Estimated by a model fitted to DFT

[ML-predicted HSE06] elemental silicon (Si), Bi-Li pair (Bi_Si–Liᵢ): binding energy for (Bi_Si–Liᵢ)• from Bi_Si× + Liᵢ• (positive if bound) = -0.03 eV
[estimated HSE06] HfO2 in Pca21, Re on Hf's site next to W on Hf's site (remark: shallow levels aren't counted): (7-/8-) charge transition level above the VBM = 5.84 eV
[estimated HSE06] 3C-SiC in F-43m, Se on C's site next to interstitial Mn (remark: shallow levels aren't counted): (2+/+) charge transition level above the VBM = 1.92 eV
[ML-estimated HSE06] monoclinic ZrO2 in P21/c, Fe on Zr's site next to interstitial Li (remark: shallow levels aren't counted): (+/0) charge transition level above the VBM = 1 eV